compound  symmetry  system  method  result
tetragonal Hf<sub>5</sub>Ir<sub>2</sub>Sb (310)  I4/mcm  -  ML-BEEF-vdW, on RPBE's structures  BEEF-vdW oxygen adsorption energy E<sub>ads</sub> -3.4 eV
monoclinic Pa<sub>2</sub>Ge<sub>4</sub>Te<sub>3</sub>Se<sub>6</sub> (101)  P2<sub>1</sub>  -  ML-RPBE  RPBE ΔE<sub>ads</sub>(*H) 0.1 eV
orthorhombic NbRuBe (100)  Pmma  -  ML-RPBE  RPBE ΔE<sub>ads</sub>(*S) -2.7 eV
orthorhombic CrIr<sub>2</sub>O<sub>6</sub> (010)  Pnnm  -  ML-RPBE  RPBE ΔE<sub>ads</sub>(*H) -1.2 eV
orthorhombic LaAg<sub>2</sub>Zn (001)  Cmcm  -  ML-r²SCAN  H adsorption energy (r2SCAN) -0.6 eV
cubic Hg<sub>4</sub>PtRh<sub>4</sub> (111)  Pm-3m  -  an ML model of the study of adsorption in HSE06 (starting from r²SCAN's structures)  adsorption energy E<sub>ads</sub> of OH calculated with the HSE06 hybrid functional 0.5 eV
hexagonal Y<sub>3</sub>Pd<sub>2</sub>Ag<sub>3</sub> (20-21)  P-62m  -  ML-RPBE  RPBE ΔE<sub>ads</sub>(*C) 2.6 eV
hexagonal NbNiP (11-21)  P-62m  -  an ML model of the study of adsorption in HSE06 (starting from r²SCAN+rVV10's structures)  E<sub>ads</sub>(O) from HSE06 -1.5 eV
tetragonal BVO (100)  I4<sub>1</sub>/amd  -  an ML model of the study of adsorption in HSE06+D4 (starting from r²SCAN's structures)  hydrogen adsorption energy E<sub>ads</sub> at the HSE06-D4 level -0.1 eV
orthorhombic lanthanum tantalate (001)  Pbca  -  ML-r²SCAN  S adsorption energy (r2SCAN) 0.8 eV
triclinic Na<sub>3</sub>PaZr<sub>2</sub>Se<sub>6</sub> (001)  P-1  -  ML-RPBE  RPBE ΔE<sub>ads</sub>(*N) 0.4 eV
GaCr3VTe8  Cm  (110) surface  an ML model of the study of adsorption in HSE06+D4 (starting from r²SCAN's structures)  hydrogen adsorption energy E<sub>ads</sub> at the HSE06-D4 level 0.2 eV